# Output of a DFT surrogate for real and hypothetical materials (not calculations)

We ran ML-HSE06 + SOC on the In0.5625Ga0.4375As–Zn0.6875Mg0.3125Te heterointerface grown on ZnTe(001) (remark: this method failed a lab check) and found that its electron barrier from the first layer into the second is 1.5 eV. We ran ML-r2SCAN on SrPdGeGa2 [I4/mmm] and found that its plasma frequency is 5.0 eV.